Q: What does ML-DFT-r2SCAN give for the (100) surface of BaCaTi2O6 (P4mm)?
A: The surface energy γ is 1.16 J/m2.

Task: estimate the ML-DFT-r2SCAN result for the (110) surface of W2Mo2La3 (Pmn21).
Answer: surface energy γ 1.06 J/m2

Task: estimate the ML-DFT (LDA) result for a (011)-oriented surface of BMo (Cmcm).
Answer: surface energy γ 3.43 J/m2

Q: What does ML-DFT-r2SCAN give for the (015) surface of Ca3Pd4Sn4 (Immm)?
A: The surface energy γ is 0.85 J/m2.

Q: What does ML-DFT-r2SCAN give for a (110)-oriented surface of Al3P2Ru4 (P4/mmm)?
A: The surface energy γ is 1.44 J/m2.

Q: What does ML-DFT-r2SCAN give for a (001)-oriented surface of Al2Ca4GaLuO10 (P-1)?
A: The surface energy γ is 1.33 J/m2.

Q: What does ML-DFT-PBEsol give for a (11-20)-oriented surface of Cr7N2NiSr (P3m1)?
A: The surface energy γ is 2.00 J/m2.

Q: What does ML-r2SCAN+rVV10 give for a (102)-oriented surface of I4KNaRb2 (P2/m)?
A: The surface energy γ is 0.20 J/m2.

Q: What does ML-DFT-r2SCAN give for the (10-10) surface of Pt6Pb2Si (P-62m)?
A: The surface energy γ is 0.96 J/m2.

Task: estimate the ML-DFT-r2SCAN result for a (211)-oriented surface of AsLi3Se4 (I-42m).
Answer: surface energy γ 0.34 J/m2

Q: What does ML-r2SCAN+rVV10 give for a (331)-oriented surface of vacancy-ordered double perovskite Cl6Cs2Zr?
A: The surface energy γ is 0.18 J/m2.

Task: estimate the ML-DFT-r2SCAN result for the (10-10) surface of MgMo2CN2 (P63/mmc).
Answer: surface energy γ 2.80 J/m2

Task: estimate the ML-DFT-r2SCAN result for a (0001)-oriented surface of Cl2PZr2 (P-3m1).
Answer: surface energy γ 0.04 J/m2

Task: estimate the ML-r2SCAN+rVV10 result for the (001) surface of AgBS2 (Cm).
Answer: surface energy γ 0.26 J/m2

Task: estimate the ML-DFT-r2SCAN result for a (230)-oriented surface of Be3HgS4 (Pmn21).
Answer: surface energy γ 0.44 J/m2

Task: estimate the ML-DFT-r2SCAN result for a (112)-oriented surface of PuS (I41/amd).
Answer: surface energy γ 0.87 J/m2

Task: estimate the ML-r2SCAN+rVV10 result for the (100) surface of Sc2CrMn3 (C2).
Answer: surface energy γ 1.89 J/m2

Q: What does ML-r2SCAN+rVV10 give for a (121)-oriented surface of Cd4CuO5 (I-4)?
A: The surface energy γ is 1.03 J/m2.

Q: What does ML-DFT-r2SCAN give for a (118)-oriented surface of Ge3Sc2TbY (I-4m2)?
A: The surface energy γ is 1.34 J/m2.

Q: What does ML-DFT-r2SCAN give for a (001)-oriented surface of LaPtSc5 (P4/mmm)?
A: The surface energy γ is 0.97 J/m2.

Task: estimate the ML-DFT-r2SCAN result for a (20-3)-oriented surface of C5Mo5ReW (Cm).
Answer: surface energy γ 2.94 J/m2

Task: estimate the ML-DFT-r2SCAN result for the (010) surface of BeMgI3Br (Pnma).
Answer: surface energy γ 0.07 J/m2

Q: What does ML-r2SCAN+rVV10 give for a (101)-oriented surface of AgIn5Te8 (P-42m)?
A: The surface energy γ is 0.47 J/m2.

Q: What does ML-DFT-r2SCAN give for the (001) surface of C14H17N5 (P-1)?
A: The surface energy γ is 0.05 J/m2.